These calculated values have been blurred a little, so none is exact

monoclinic hafnium dioxide, Cu–S complex (Cu_i–S_O) | approximate HSE06 hybrid DFT (remark: a level of S_O–Cu_i may be missing) | E(+/-) - E_VBM 4.56 eV